ML-r²SCAN+rVV10 gives amorphous Ta58Sc22La20 oxide (remark: a learned potential made the glass) a formation energy per atom (E_form) of -3.37 eV per atom.

ML-r2SCAN predicts that amorphous Cu–Zr (53 at.% Cu and 47 at.% Zr) (remark: a learned potential made the glass) has a formation energy per atom (E_form) of -0.04 eV per atom.

ML-r2SCAN predicts that amorphous Ni–Si–P (72 at.% Ni, 11 at.% Si and 17 at.% P) (remark: a learned potential made the glass) has a formation energy per atom (E_form) of -0.37 eV per atom.

ML-r²SCAN+rVV10 predicts that amorphous As–Sb (53 at.% As and 47 at.% Sb) (remark: a learned potential made the glass) has a formation energy per atom (E_form) of 0.11 eV per atom.